These calculated values have been blurred a little, so none is exact.

We report the approximate HSE E_b for Fermi energy at the valence band edge (> 0 is attractive) for a Zr atom occupying an Al lattice site paired with a N interstitial in wurtzite AlN (P6_3mc, no. 186) as about -1.48 eV.
Using approximate HSE, we find that the migration barrier in the (0 0 1) plane for Be hopping between interstitial positions in bulk 2H-WS2 (P6_3/mmc, no. 194, q = +2) is about 0.66 eV.
When Bi_Ge or Bi_Si at the Ge/Si(111) interface (1.95×10¹⁴ per cm²) is treated with approximate r²SCAN, the partitioning energy (bulk Ge minus bulk Si) is 0.3 eV.
For a S atom occupying an O lattice site paired with a Sr atom occupying a Hf lattice site in monoclinic HfO2, the approximate HSE metastable charge-state transition level (2+/+) referenced to the VBM is about 2.6 eV.
Density functional theory with approximate HSE puts the charge-state transition level (2+/+) under the CBM for a W atom occupying a Hf lattice site paired with an O vacancy in ordered Hf0.5Zr0.5O2 (Pc, no. 7, an ordered alloy) at about 1.97 eV.
At the approximate r²SCAN+rVV10 with HSE06 band edges level, the hole barrier from the film into the substrate for the tetragonal magnesium silicon arsenide (001)/monoclinic gallium oxide (100) interface is 2.97 eV.
At the approximate r²SCAN (Ansatz, on a learned potential's structure, mesh ang: 32) level, the segregation energy per defect for a Σ11(113) grain boundary in Rh with B in hole 1 is about -0.4 eV.
